Estimates, from a fitted model

For each compound: ML-estimated Debye temperature [K]; ML-estimated modulus of compression [GPa]
SmCd3: 210 59
KGaN: 340 55
In0.6654Pb0.0206Pd0.782Au0.532: 190 127
ZrCu2: 310 123
Mg3.84Ni16Ge9.16: 340 141
TiInSn2 (space group Fm-3m): 240 77
Zn0.7Mn0.3: 350 88
Rb2Fe2O3: 260 45.0
TaSe1.61S0.39: 200 49.4
Co6Rh6C: 390 244
Os0.95Co0.05: 470 398
Ge2Hg2Yb: 170 62
V0.25Nb0.75: 280 162
Sc2IrAl3: 410 130
BaFe2O2: 310 81
HfPV: 440 176
Ti0.738Zr0.082Ta0.1Al1.08: 500 116
Bi1.6Al0.4O3: 270 78
LaPb0.9Ga2.1: 230 63
Ba2CaIO2: 210 45.0
PdGe4: 310 103
BaMg2As2: 320 44.8
SbAg: 160 58
Co0.18Au0.82: 180 165
TeSnPt: 260 127
Tl4Cd3P6Mo2O26: 300 47.2
HCoSi: 610 147
Ba3CaCu2Sn7S13: 230 37.2
BaCu2SnO4: 300 80
Ga18V32Fe6Ni44: 390 185
Ni0.73Co0.27: 470 191
As2Pd2S: 230 98